Surrogate-model predictions

surrogate r2SCAN+rVV10 gives a Si2N2O(110)/CaTe(100) stack a W_sep of 0.9 J/m².

surrogate r2SCAN+rVV10 gives Fm-3m Ag(100) on Pm-3m SrTl(111) a W_sep of 1.6 J/m².

surrogate r2SCAN+rVV10 predicts that a FePd(001)/monoclinic MoO2(010) stack has a W_sep of 3.4 J/m².

surrogate r2SCAN+rVV10 predicts that a CrB(010)/TbHg(100) stack has a W_sep of 3.8 J/m².